Rough figures, taken from calculations and perturbed at random.

As for Te on Si's site next to interstitial Si in diamond cubic Si (Fd-3m) (remark: the host may rearrange around Te_Si–Si_i(0)), the binding energy (positive if they attract) (between neutral defects) with approximate DFT-HSE06 comes out at 2.69 eV.
Next is ferroelectric orthorhombic HfO2(100)/wolframite InNbO4(010), where approximate r2SCAN+rVV10 with HSE06 band edges puts the conduction offset (film less substrate) at about 1.2 eV.
According to approximate DFT-HSE06, the energy relative to the main interface site (as an interstitial, in the interface) for the H interstitial at the interface between GaAs and the Ge(001) substrate (sheet concentration of 1.55×10¹⁴ atoms/cm²) (remark: another sort of site lies lower) equals about -0.05 eV.
Approximate r2SCAN+rVV10 with HSE06 band edges hole barrier from the lower sheet into the upper for Mo0.25W0.75S2 on HfSeS (remark: this method failed a lab check: barrier for holes): -0.7 eV.
